tetragonal Ta2RuAuIn2 (I-42d), absolute temperature 300 K by ML-r²SCAN → heat-carrier mean free path (median) 68 nm
rhombohedral RbSbO3 (R-3), absolute temperature 300 K by ML-r²SCAN → heat-carrier mean free path (median) 26.8 nm
tetragonal IVS4 (I4_1md), absolute temperature 300 K by ML-r²SCAN → heat-carrier mean free path (median) 18.7 nm
columbite-type CdV2O6, absolute temperature 300 K by ML-r²SCAN → heat-carrier mean free path (median) 16.8 nm
trigonal EuCuHfO6 (P-31c), absolute temperature 300 K by ML-r²SCAN → heat-carrier mean free path (median) 30.4 nm
Fe2MgHfO6 (C2/m), at 300 K by ML-r²SCAN+U → heat-carrier mean free path (median) 61 nm
orthorhombic LiMgVO4 (Cmcm), absolute temperature 300 K by ML-r²SCAN → heat-carrier mean free path (median) 21.3 nm
Ga3ScSb4 (P-43m), at 300 K by ML-r²SCAN+rVV10 → heat-carrier mean free path (median) 160 nm
orthorhombic Rb3Ca2BiO6 (Fddd), absolute temperature 300 K by ML-r²SCAN → heat-carrier mean free path (median) 25.4 nm
monoclinic KZn2(BO3)I2 (C2/m), absolute temperature 300 K by ML-r²SCAN → heat-carrier mean free path (median) 5.5 nm
rhombohedral CsNaGa2I8 (R-3), absolute temperature 300 K by ML-r²SCAN+rVV10 → heat-carrier mean free path (median) 6.7 nm
orthorhombic SnZnS2 (Pmc2_1), absolute temperature 300 K by ML-r²SCAN → heat-carrier mean free path (median) 35.0 nm
tetragonal Ag2LuBO4 (I-4), absolute temperature 300 K by ML-r²SCAN → heat-carrier mean free path (median) 4.5 nm
Ag3VSe3S (R3m), at 300 K by ML-r²SCAN+rVV10 → heat-carrier mean free path (median) 38 nm
monoclinic Ag2As4O11 (P2_1/m), absolute temperature 300 K by ML-r²SCAN → heat-carrier mean free path (median) 2.22 nm
RbInSe2 (R-3m), at 300 K by ML-r²SCAN+rVV10 → heat-carrier mean free path (median) 9.1 nm
monoclinic La4PbO8 (C2/m), absolute temperature 300 K by ML-r²SCAN → heat-carrier mean free path (median) 46 nm
CuIn5Se4S4 (F-43m), at 300 K by ML-r²SCAN+rVV10 → heat-carrier mean free path (median) 96 nm
orthorhombic Nd2Ti3O8Cl2 (Pbcn), absolute temperature 300 K by ML-r²SCAN → heat-carrier mean free path (median) 11.3 nm
CsGa5S8 (P-42m), at 300 K by ML-r²SCAN → heat-carrier mean free path (median) 20.2 nm
orthorhombic CaMnGeO4 (Pnma), absolute temperature 300 K by ML-r²SCAN+U → heat-carrier mean free path (median) 39 nm
tetragonal Ba7Ca(O2)8 (I4/mmm), absolute temperature 300 K by ML-r²SCAN → heat-carrier mean free path (median) 6.5 nm
tetragonal K12Mg9Zn3As8N4 (I-4m2), absolute temperature 300 K by ML-r²SCAN → heat-carrier mean free path (median) 15.1 nm
Rb14Cd2O9 (P-3), at 300 K by ML-r²SCAN+U → heat-carrier mean free path (median) 18.9 nm